Estimates for ideal, clean interfaces

## I-42m Cu2ZnGeSe4(101) on Fm-3m HfO2(111)
ML-r2SCAN+rVV10 results
interfacial work of separation: 0.69 J m-2

## KHoS2(10-14)/TaRuSb(110) junction
ML-r2SCAN+rVV10 results
interfacial work of separation: 1.14 J m-2

## PtS(101)/trigonal GeO2(10-11) junction
ML-r2SCAN+rVV10 results
interfacial work of separation: 1.33 J m-2

## Fe3C(110)/MnPd(110) junction
ML-r2SCAN+rVV10 results
interfacial work of separation: 3.37 J m-2

## Ti5Si3(0001)/Y2BiO2(001) junction
ML-r2SCAN+rVV10 results
interfacial work of separation: 2.59 J m-2

## Ti2N(111)/InPO4(112) junction
ML-r2SCAN+rVV10 results
remark: this method failed a lab check: work of separation
interfacial work of separation: 2.84 J m-2

## R-3m SrSn2As2(0001) on Pm-3m TbMg(100)
ML-r2SCAN+rVV10 results
interfacial work of separation: 1.87 J m-2

## YB6(110)/Ti3InN(100) junction
ML-r2SCAN+rVV10 results
interfacial work of separation: 3.89 J m-2

## VTc(110)/SrHfO3(001) junction
ML-r2SCAN+rVV10 results
remark: this method failed a lab check: work of separation
interfacial work of separation: 2.17 J m-2

## Pm-3m YbHg(110) on Pnma NiSi(111)
ML-r2SCAN+rVV10 results
interfacial work of separation: 2.59 J m-2

## InPS4(100)/BeAl2O4(100) junction
ML-r2SCAN+rVV10 results
interfacial work of separation: 0.56 J m-2

## Ta3S2(010)/BaS(100) junction
ML-r2SCAN+rVV10 results
remark: this method failed a lab check: work of separation
interfacial work of separation: 0.41 J m-2

## ZrAl3(101)/Li2Te(111) junction
ML-r2SCAN+rVV10 results
remark: this method failed a lab check: work of separation
interfacial work of separation: 0.71 J m-2

## KNdS2(0001)/Nd2O2Se(0001) junction
ML-r2SCAN+rVV10 results
interfacial work of separation: 0.36 J m-2

## Hf(10-11)/Co2FeAl(110) junction
ML-r2SCAN+rVV10 results
interfacial work of separation: 4.24 J m-2

## FeAs2(001)/SnF3(111) junction
ML-r2SCAN+rVV10 results
interfacial work of separation: 0.77 J m-2